Learned estimates of DFT results (not first-principles results):

Within ML-PBEsol with spin–orbit coupling, AuTi3S6 in R-3 is found to have a room-temperature resistivity of 97 uOhm cm.
Within ML-r²SCAN+rVV10, the (010) facet of NbIBr2Cl in P-1 is found to have a valence band maximum below the vacuum level of 6.36 eV.
Within ML-r2SCAN, amorphous Si58La30Ca12 oxynitride with 38% N (remark: a learned potential made the glass) is found to have a static dielectric constant ε_0 of 14.0.
Pd5CuBe3 in I4mm was studied in ML-r2SCAN, where its ΔE_f equals -0.49 eV/atom.
C17Na10BrN3O2 in P-1 was studied in ML-r²SCAN+rVV10, where its m_h equals 3.9 m0.
Within ML-r²SCAN+rVV10 with HSE06 band edges, TaN(10-11) (P-6m2)/BaSnO3(110) (Pm-3m), lattice match 3 (remark: this method failed a lab check) is found to have an n-type Schottky barrier of -0.76 eV.
VFe6In5 in Cmmm was studied in ML-r2SCAN, where its ΔE_f equals 0.17 eV/atom.
Within an ML model of a learned potential, a-Ti0.37Mg0.33Y0.22Si0.08O1.56 is found to have a density of 4.12 g/cm^3.
Within ML-r2SCAN, Co3FeRu2 in Cmmm is found to have an estimated E_g of 0.00 eV.
Within ML-r2SCAN, the (100) facet of CrRePd4 in Pmma is found to have a r²SCAN ΔE_ads(F) of -1.05 eV.
V_Sb in In2SbP in P-4m2 (in the growth that favours it most) was studied in ML-r²SCAN+rVV10 with HSE06 band edges (remark: further charges may be stable), where its E_form (E_F at midgap) equals 1.51 eV.
Within ML-r²SCAN+rVV10 with HSE06 band edges, Pt(001) in contact with SrMoO4(001) is found to have an n-type Schottky barrier of 1.60 eV.
Sr and Sc on each other's sites in Sr3Sc2O6 in I4/mmm (charge: 0) was studied in ML-r2SCAN, where its formation energy of a close antisite pair equals 2.59 eV.
Within ML-r²SCAN+rVV10, TiAl(101) in contact with CaWO4(112) (remark: this method failed a lab check) is found to have a W_sep of 1.27 J/m2.
Within ML-r²SCAN+rVV10 on a learned potential's paths, interstitial magnesium (Mg_i) diffusion in HgMg7Te8 in F-43m (ion charge: 2, path: the easiest) is found to have a migration barrier of 0.81 eV.
The (112) surface of ScAu3 in I4/mmm was studied in ML-r2SCAN, where its r²SCAN ΔE_ads(H) equals -0.05 eV.
TiN(001) on InTaO4(010) (wolframite structure) was studied in ML-r²SCAN+rVV10 (remark: this method failed a lab check), where its W_sep equals 1.58 J/m2.
Within an ML model of a dielectric-dependent hybrid with spin–orbit coupling, the β-Ga1.25Al0.75O3/β-Al1.5In0.25Ga0.25O3 interface on β-AlIn0.25Ga0.75O3(001) (remark: this method failed a lab check) is found to have an E_v(β-Al0.75Ga1.25O3) - E_v(β-Al1.5In0.25Ga0.25O3) of 0.23 eV.
Within ML-r²SCAN+rVV10, BaLi3Gd2Tl6Sb3Se16 in Pmm2 is found to have a CBM effective mass of 0.32 m0.
Within ML-r²SCAN+rVV10, Cd(0001) in contact with tetragonal zirconia-type ZrO2(001) (remark: this method failed a lab check) is found to have a W_sep of 0.47 J/m2.
Within ML-r²SCAN with HSE06 band edges, I_Se in silicon diselenide (SiSe2) in Cc (remark: further charges may be stable) is found to have a (0/1+) CTL above the VBM of 1.74 eV.
Within ML-r2SCAN, Mo with P in solid solution (450 K) is found to have a Gibbs free energy of grain boundary segregation of -1.84 eV.
Fd-3m HfW2(100) on Fm-3m LiBr(100) was studied in ML-r²SCAN+rVV10 with HSE06 band edges (remark: this method failed a lab check), where its n-type Schottky barrier equals 2.30 eV.
the In0.25Ga0.75As0.75Sb0.25/Ga0.125Al0.875As interface on InP(001) was studied in ML-HSE06 with spin–orbit coupling (remark: this method failed a lab check), where its E_v(In0.25Ga0.75As0.75Sb0.25) - E_v(Al0.875Ga0.125As) equals 0.60 eV.